Estimated by a model fitted to DFT

According to ML-predicted r²SCAN+rVV10, PbI2(0001) (P63mc) [4H polytype]/Sb2Se3(100) (Pnma) has a work of separation W_sep of 0.17 J m-2.
According to ML-predicted r²SCAN+rVV10, GeSe(100) (Pnma)/GeO2(100) (P42/mnm) has a work of separation W_sep of 0.36 J m-2.
At the ML-predicted r²SCAN+rVV10 level, Ho(10-11) (P63/mmc)/YVO4(100) (I41/amd) (remark: this method failed a lab check: work of separation) shows a work of separation W_sep of 2.44 J m-2.
According to ML-predicted r²SCAN+rVV10, Cd(0001) on a CaCO3(10−14) substrate (remark: this method failed a lab check: a work of adhesion's change between two substrates) has a work of separation W_sep of 0.39 J m-2.
At the ML-predicted r²SCAN+rVV10 level, LaNi2(111) (Fd-3m)/Ra(110) (Im-3m) shows a work of separation W_sep of 1.02 J m-2.
According to ML-predicted r²SCAN+rVV10, TiAl(001) (P4/mmm)/GaGeTe(0001) (R-3m) (remark: this method failed a lab check: work of separation) has a work of separation W_sep of 1.93 J m-2.
According to ML-predicted r²SCAN+rVV10, C2/m Hf2Te(001) on P42/mnm Ti2N(110) has a work of separation W_sep of 2.29 J m-2.
According to ML-predicted r²SCAN+rVV10, Rh(111) on a CaZrO3(001) substrate (remark: this method failed a lab check: a work of adhesion's change between two substrates) has a work of separation W_sep of 1.58 J m-2.
At the ML-predicted r²SCAN+rVV10 level, Pd3B(001) (Pnma)/Hf2Te(001) (C2/m) shows a work of separation W_sep of 2.03 J m-2.
According to ML-predicted r²SCAN+rVV10, NdCd(110) (Pm-3m)/ZrTe(10-10) (P-6m2) has a work of separation W_sep of 1.24 J m-2.
According to ML-predicted r²SCAN+rVV10, I4/mmm TiAl3(001) on Im-3m Fe(100) has a work of separation W_sep of 4.31 J m-2.
According to ML-predicted r²SCAN+rVV10, Pm-3m HfIr3(100) on Pa-3 RuTe2(100) (remark: this method failed a lab check: work of separation) has a work of separation W_sep of 2.89 J m-2.
At the ML-predicted r²SCAN+rVV10 level, NbTe4(100) (P4/mcc)/PtCoO2(11-20) (R-3m) shows a work of separation W_sep of 1.19 J m-2.
According to ML-predicted r²SCAN+rVV10, CaTiO3(100) (Pnma)/PbSe(110) (Fm-3m) has a work of separation W_sep of 0.51 J m-2.
According to ML-predicted r²SCAN+rVV10, Cu3Al(100) (Pmmn)/Na2Te(111) (Fm-3m) (remark: this method failed a lab check: work of separation) has a work of separation W_sep of 0.55 J m-2.
At the ML-predicted r²SCAN+rVV10 level, P21/m Ta2Se3(10-1) on Pnma TiSi(210) shows a work of separation W_sep of 0.73 J m-2.